Estimated by a model fitted to DFT

compound; functional; remark; result
Zr5Te4(110)/Pd2Ge(10-10) stack; surrogate r²SCAN+rVV10; -; work of separation per unit area 1.75 J/m²
YZn(111)/ScB2(10-11) stack; surrogate r²SCAN+rVV10; -; work of separation per unit area 2.86 J/m²
PdCu3(100)/NdGa2(10-12) stack; surrogate r²SCAN+rVV10; -; work of separation per unit area 2.92 J/m²
Ba(110)/B-terminated CuAl2-type W2B(001) interface; surrogate r²SCAN+rVV10; this method has passed no lab check, and failed one on pairs that react; interface separation energy 2.16 J/m²
P63mc ZnO(0001)B on R-3m AgScO2(0001); surrogate r²SCAN+rVV10; -; work of separation per unit area 2.19 J/m²
I4/mcm Zr2Si(001) on I-42d SiO2(001); surrogate r²SCAN+rVV10; this method failed a lab check: work of separation; work of separation per unit area 3.02 J/m²
TiSb2(110)/MoP(0001) stack; surrogate r²SCAN+rVV10; -; work of separation per unit area 3.77 J/m²
Cr(110)/ruthenium diboride-type OsB2(210) interface; surrogate r²SCAN+rVV10; this method has passed no lab check, and failed one on pairs that react; interface separation energy 4.09 J/m²
Re(0001)/ZrO2(001) (tetragonal zirconia type) interface; surrogate r²SCAN+rVV10; this method failed a lab check: a work of adhesion's change between two substrates; interface separation energy 1.51 J/m²
BaPd(010)/YF3(010) stack; surrogate r²SCAN+rVV10; this method failed a lab check: work of separation; work of separation per unit area 0.37 J/m²
Tl2PtCl6(100)/Y2Ge2O7(001) stack; surrogate r²SCAN+rVV10; -; work of separation per unit area 0.45 J/m²
Ir2Si(010)/In4Te3(010) stack; surrogate r²SCAN+rVV10; this method failed a lab check: work of separation; work of separation per unit area 1.1 J/m²
ErAs(100)/Sb2AsS2(20-1) stack; surrogate r²SCAN+rVV10; this method failed a lab check: work of separation; work of separation per unit area 0.64 J/m²
GdTaO4(010)/RbAgO(110) stack; surrogate r²SCAN+rVV10; -; work of separation per unit area 0.63 J/m²
Pt(111)/TiSi2(010) (C49 type) interface; surrogate r²SCAN+rVV10; this method has passed no lab check, and failed one on pairs that react; interface separation energy 4.88 J/m²
MnAl(001)/Ti3SiC2(0001) stack; surrogate r²SCAN+rVV10; -; work of separation per unit area 4.45 J/m²